Surrogate-model predictions

P6_3/mmc Tc(10-11)/R-3m KLaO2(0001) | ML-predicted r2SCAN+rVV10 (remark: this method failed a lab check: work of separation) | work of separation: 0.5 J m-2
P6/mmm ScB2(11-20) on P-6m2 MoC(10-10) | ML-predicted r2SCAN+rVV10 | work of separation: 4.5 J m-2
I222 Ag2BaSnSe4(001)/P4/nmm BiOF(001) | ML-predicted r2SCAN+rVV10 | work of separation: 0.4 J m-2
P6_3/mmc C(0001)/Pm-3m LaCd(100) | ML-predicted r2SCAN+rVV10 | work of separation: 1.1 J m-2
Pmmn Ag3Sn(100) on P63/mmc Tm(0001) | ML-predicted r2SCAN+rVV10 | work of separation: 2.7 J m-2
P6_3/mmc Zr(0001)/Ccce AuSn4(010) | ML-predicted r2SCAN+rVV10 | work of separation: 2.8 J m-2
Im-3m Cr(100)/I-42d CuPN2(101) | ML-predicted r2SCAN+rVV10 (remark: this method failed a lab check: work of separation) | work of separation: 2.8 J m-2
Pm-3m LiTl(110)/Fmmm Rb2P3(001) | ML-predicted r2SCAN+rVV10 (remark: this method failed a lab check: work of separation) | work of separation: 0.3 J m-2
I4/mmm Gd2BiO2(103)/I4_1/amd Mo2N(100) | ML-predicted r2SCAN+rVV10 | work of separation: 2 J m-2
I4/mcm Mo2B(001)/F-43m GaSb(110) | ML-predicted r2SCAN+rVV10 (remark: this method failed a lab check: work of separation) | work of separation: 2.7 J m-2
Pm-3m MgAg(110) on I4/mmm TiAl3(112) | ML-predicted r2SCAN+rVV10 | work of separation: 2.1 J m-2
P4_2/mnm GeO2(100)/F-43m ZnS(100) | ML-predicted r2SCAN+rVV10 | work of separation: 0.5 J m-2
Fm-3m LiBr(100)/F-43m GaN(110) | ML-predicted r2SCAN+rVV10 | work of separation: 0.5 J m-2
Fm-3m ThN(100)/Pm-3m RuAl(111) | ML-predicted r2SCAN+rVV10 | work of separation: 3.9 J m-2
P-6m2 ZrTe(10-11) on P42/mnm RuO2(100) | ML-predicted r2SCAN+rVV10 | work of separation: 4.7 J m-2
Cmcm Zr3AlN(010)/P6_3/mcm Hf5Al3N(10-10) | ML-predicted r2SCAN+rVV10 | work of separation: 3.8 J m-2
P6/mmm YCu5(11-21)/C2/m In2Ge2O7(110) | ML-predicted r2SCAN+rVV10 (remark: this method failed a lab check: work of separation) | work of separation: 2.1 J m-2
P6_3/mcm Y5Ge3(0001)/Pm-3m LuPd(111) | ML-predicted r2SCAN+rVV10 | work of separation: 2.8 J m-2
Pnma Co2Si(100)/Cmcm Nb2B3(010) | ML-predicted r2SCAN+rVV10 | work of separation: 5.7 J m-2
Im-3m Li(100)/Fm-3m Rh(100) | ML-predicted r2SCAN+rVV10 | work of separation: 3.3 J m-2
HfSi2(111) covered by Cr(110) | ML-predicted r2SCAN+rVV10 (remark: this method has passed no lab check, and failed one on pairs that react) | work of separation: 4.2 J m-2
I4/m Ti4O5(100)/I4/mmm MoSi2(001) | ML-predicted r2SCAN+rVV10 | work of separation: 2.6 J m-2
P63/mcm Hf5Al3N(0001) on P-421m BaS3(100) | ML-predicted r2SCAN+rVV10 (remark: this method failed a lab check: work of separation) | work of separation: 3.9 J m-2
Fm-3m Cu(111)/Fm-3m KF(100) | ML-predicted r2SCAN+rVV10 (remark: this method failed a lab check: work of separation) | work of separation: 0.3 J m-2